However they are worded, all statements below give machine-learned estimates of the named method's results, not calculations or measurements. Some random noise has been added.

For a system consisting of a monovacancy with two S and one P substituted in its first shell in diamond-cubic Ge (Fd-3m) (remark: all defects neutral), the estimated DFT-HSE06 cumulative binding energy is 5.9 eV.
The predicted pair binding energy for neutral pair from neutral constituents (positive = bound) for a Cd_Si-W_i pair in diamond cubic Si (Fd-3m), using estimated DFT-HSE06, is about 1.7 eV.
Property: association energy (neutral pair from neutral constituents, positive if bound); system: the complex formed by As on a lattice site and Cr on a lattice site (AsGe–CrGe) in α-germanium; estimated DFT-HSE06 value: about 1.6 eV.
Property: complex binding energy for neutral pair from neutral constituents (> 0 is attractive); system: La on Si's site next to Ni on Si's site in diamond cubic Si (Fd-3m); estimated DFT-HSE06 value: 1.9 eV.
The estimated DFT-HSE06 E_bind (isolated defects minus complex) for neutral defects for a Sc-for-Ge substitution paired with an In-for-Ge substitution in zinc-blende Si₀.₅Ge₀.₅ (atomically ordered alloy) is 0.33 eV.
Question: For La on Ge's site next to interstitial Ru in zinc-blende SiGe (F-43m, an ordered alloy), what is the pair binding energy (isolated defects minus complex) for neutral pair from neutral constituents in estimated DFT-HSE06? Answer: 2.7 eV.
